Estimates from a network trained on simulations for known or invented materials (not calculations).

- Fr2Tl2SnPbF8 (P-1, triclinic): ML-r2SCAN modulus of elasticity in shear 7.9 GPa
- Mg2PtGa3 (P63/mmc): ML-r2SCAN modulus of elasticity in shear 43.2 GPa
- Al4Ir2S9 (Pnnm): ML-r2SCAN+rVV10 modulus of elasticity in shear 50 GPa
- BaSr8Y2Sn3O19 (P1): ML-r2SCAN modulus of elasticity in shear 59 GPa